# Output of a DFT surrogate for possibly hypothetical materials

compound  method  remark  formation energy relative to the pure elements [eV/atom]
amorphous Sb44Ge29Se27  ML-r2SCAN+rVV10  a learned potential made the glass  0.02
melt-quenched amorphous (In2O3)0.429(ZnO)0.343(HfO2)0.229  ML-r2SCAN+rVV10  a learned potential made the glass  -2.10
melt-quenched amorphous Ni38H62 (mass density 1.715 g cm⁻³)  ML-r2SCAN+rVV10  a learned potential made the glass  0.06
amorphous As22Ge12Te53Se13  ML-r2SCAN+rVV10  a learned potential made the glass  0.05
amorphous Si69Sr15Al10Li6 oxide  ML-r2SCAN+rVV10  a learned potential made the glass  -3.06
melt-quenched amorphous Si0.69Ba0.31O1.271N0.279  ML-r2SCAN+rVV10  a learned potential made the glass  -2.76
amorphous C71Y22Si7 oxide  ML-r2SCAN+rVV10  a learned potential made the glass  -2.64
amorphous Ta78Ni16Zr6  ML-r2SCAN  a learned potential made the glass  0.09
amorphous Sn74Si13Ga13 oxide  ML-r2SCAN+rVV10  a learned potential made the glass  -1.90
amorphous Sb12In56Te32  ML-r2SCAN+rVV10  a learned potential made the glass  -0.16
melt-quenched amorphous (Ga2O3)0.375(La2O3)0.356(Y2O3)0.192(SiO2)0.077  ML-r2SCAN+rVV10  a learned potential made the glass  -3.11
melt-quenched amorphous (HfO2)0.742(SiO2)0.227(Y2O3)0.031  ML-r2SCAN+rVV10  a learned potential made the glass  -3.56
amorphous Si50H33N17 at 1.966 g/cm³  ML-r2SCAN+rVV10  a learned potential made the glass  -0.19
a-Fe79Si5B16  ML-r2SCAN  a learned potential made the glass  0.01
melt-quenched amorphous Al0.5Si0.5O0.839N0.607  ML-r2SCAN+rVV10  a learned potential made the glass  -2.22
melt-quenched amorphous (B2O3)0.504(HfO2)0.496  ML-r2SCAN+rVV10  a learned potential made the glass  -2.97